# Estimates from a network trained on simulations for materials that may not exist (not calculations)

compound; symmetry; method; predicted energy gap [eV]
Ba5Au2Ga2; Cmce; ML-r²SCAN; 0.0
ScNb6Cu4Bi2; I4/mmm; ML-r²SCAN; 0.0